{"compound": "Bi2CuGeO7", "space_group": "P-1", "method": "ML-r2SCAN", "mean electron mass [m_e]": 2.73}
{"compound": "C12H10Br4Cu2O4", "space_group": "P-1", "method": "ML-r²SCAN+rVV10", "mean electron mass [m_e]": 6.3}
{"compound": "SrMnHgO2Cl2", "space_group": "Cm", "method": "ML-r2SCAN", "mean electron mass [m_e]": 0.56}
{"compound": "K3GaSb2", "space_group": "Ibam", "method": "ML-r²SCAN+rVV10", "mean electron mass [m_e]": 0.74}
{"compound": "KTlBr4", "space_group": "R-3m", "method": "ML-r²SCAN+rVV10", "mean electron mass [m_e]": 0.54}
{"compound": "Zn2Fe3CrO8", "space_group": "R-3m", "method": "ML-r²SCAN+U", "mean electron mass [m_e]": 3.8}
{"compound": "IrSb2C3O3F13", "space_group": "P-1", "method": "ML-r²SCAN+rVV10", "mean electron mass [m_e]": 9.9}
{"compound": "C8H6FN3O2S4", "space_group": "P-1", "method": "ML-r²SCAN+rVV10", "mean electron mass [m_e]": 5.0}
{"compound": "Zn2CuF6", "space_group": "I4/mmm", "method": "ML-r²SCAN+U", "mean electron mass [m_e]": 6.7}
{"compound": "SrCa2Sc3Cl3O6", "space_group": "Cmme", "method": "ML-r2SCAN", "mean electron mass [m_e]": 1.33}
{"compound": "Nd4GeBr4O4", "space_group": "C2/c", "method": "ML-r2SCAN", "mean electron mass [m_e]": 1.38}
{"compound": "Ho2(SO4)3", "space_group": "C2", "method": "ML-r²SCAN+rVV10", "mean electron mass [m_e]": 2.61}
{"compound": "Mg4B6O13", "space_group": "R-3m", "method": "ML-HSE06 with spin-orbit coupling where it matters, over all directions", "mean electron mass [m_e]": 0.59}
{"compound": "KCuOF3", "space_group": "C2/m", "method": "ML-r²SCAN+U", "mean electron mass [m_e]": 4.9}
{"compound": "Zn2Mn9O13", "space_group": "P-1", "method": "ML-r²SCAN+U", "mean electron mass [m_e]": 2.01}
{"compound": "Cs4AgOsBr4Cl6", "space_group": "Cmmm", "method": "ML-r²SCAN+rVV10", "mean electron mass [m_e]": 3.6}
{"compound": "K2PuSbTe6S5", "space_group": "P2/m", "method": "ML-r²SCAN+rVV10", "mean electron mass [m_e]": 3.1}
{"compound": "Au7Mn4O12", "space_group": "P21/c", "method": "ML-r²SCAN+U", "mean electron mass [m_e]": 1.51}
{"compound": "Ra4SnI4", "space_group": "C2/m", "method": "ML-r²SCAN+rVV10", "mean electron mass [m_e]": 0.48}
{"compound": "Rb3Sr2UTe6", "space_group": "C2/m", "method": "ML-r²SCAN+rVV10", "mean electron mass [m_e]": 5.4}
{"compound": "ZnScMo3O8", "space_group": "Cc", "method": "ML-r²SCAN+U", "mean electron mass [m_e]": 10.3}
{"compound": "AgCrF6", "space_group": "P-1", "method": "ML-r2SCAN", "mean electron mass [m_e]": 5.5}
{"compound": "CsCdZrF7", "space_group": "Cmcm", "method": "ML-r2SCAN", "mean electron mass [m_e]": 0.71}
{"compound": "Cs6CaV2O8Te", "space_group": "P-3m1", "method": "ML-r2SCAN", "mean electron mass [m_e]": 4.3}
{"compound": "Na2Cd2SO6", "space_group": "C2/m", "method": "ML-r2SCAN", "mean electron mass [m_e]": 0.43}
{"compound": "Y2TeF4", "space_group": "P42/mnm", "method": "ML-r2SCAN", "mean electron mass [m_e]": 1.09}
{"compound": "SrHg3GeTeS4", "space_group": "P21/c", "method": "ML-r²SCAN+rVV10", "mean electron mass [m_e]": 0.38}
{"compound": "Rb2LiLa2NpO7", "space_group": "P1", "method": "ML-r2SCAN", "mean electron mass [m_e]": 22.9}
{"compound": "PbNi2V2O8", "space_group": "I41cd", "method": "ML-r²SCAN+U", "mean electron mass [m_e]": 7.6}
{"compound": "P14H9BrO3S", "space_group": "P-1", "method": "ML-r²SCAN+rVV10", "mean electron mass [m_e]": 3.3}
{"compound": "Tl2CoMnO6", "space_group": "R3", "method": "ML-r²SCAN+U", "mean electron mass [m_e]": 0.35}
{"compound": "Cs2AgNbS4", "space_group": "Fddd", "method": "ML-r²SCAN+rVV10", "mean electron mass [m_e]": 3.2}